Estimates, from a fitted model

Table. ML-estimated C12 [gigapascals].
GdScGe$_{2}$: 49.3
Sn(WO$_{4}$)$_{2}$: 63
Bi$_{0.41}$P$_{0.59}$: 28.0
Ru₂CeO₂: 127
CsKCl$_{2}$: 7.9
ScGaNi$_{2}$Au: 111
Fe$_{0.92}$Mn$_{0.08}$: 111
Dy$_{2}$Zr$_{2}$O$_{7}$: 105